At the ML-r2SCAN+rVV10 level, bilayer NbNiTe5 (remark: this method failed a lab check) shows a work of separation of 0.351 J/m².

At the ML-r²SCAN level, Ni3Co on amorphous ZrO2 (remark: a learned potential made the glass) shows a unrelaxed work of separation of 1.95 J/m².

According to an ML model of a learned potential, amorphous (Ga₂O₃)₀.₃₅₂(MgO)₀.₅₆₆(Y₂O₃)₀.₀₂₈(SrO)₀.₀₅₅ has a density of 3.86 g/cm³.

At the ML-r²SCAN level, VTa₃Sc₄ (2 2 -1) [Cm, no. 8] shows a surface energy of 1.65 J/m2.